Learned estimates of DFT results for possibly hypothetical materials (not first-principles results):

ML-HSE06 gives LiSb5 (#63) a predicted electronic band gap of 0.00 eV. ML-r2SCAN+rVV10 gives bilayer Cr3Se4 (remark: this method failed a lab check) a work of separation of 0.368 J m-2.